A fitted model's guesses for possibly hypothetical materials (not first-principles results)

## a-Ge39Si23Te28S10 (at.%)
ML-DFT (r2SCAN) results
remark: a learned potential made the glass
zero-frequency dielectric constant: 18.3

## a-(Ta2O5)0.353(Bi2O3)0.276(SiO2)0.276(La2O3)0.095
ML-DFT (r2SCAN) results
remark: a learned potential made the glass
zero-frequency dielectric constant: 19.7

## amorphous Mo66Si34 oxide
ML-DFT (r2SCAN) results
remark: a learned potential made the glass
zero-frequency dielectric constant: 8.6

## a-(SiO2)0.639(Y2O3)0.204(Al2O3)0.156
ML-DFT (r2SCAN) results
remark: a learned potential made the glass
zero-frequency dielectric constant: 8.7